crystal	space group	system	functional	remark	result
Y2Si3O9	P6_3/mcm	(11-22)-oriented surface	ML-r2SCAN+D4	-	valence band maximum below the vacuum level 6.5 eV
Ta0.46Hf0.42Si0.12O2.23 glass	-	-	ML-r2SCAN+rVV10	a learned potential made the glass	formation energy per atom (E_form) -3.3 eV/atom
TlAsSe2	Cc	-	ML-r2SCAN	-	static dielectric constant 22
Hf9N10	C2/m	-	ML-r2SCAN	-	incompressibility 261 GPa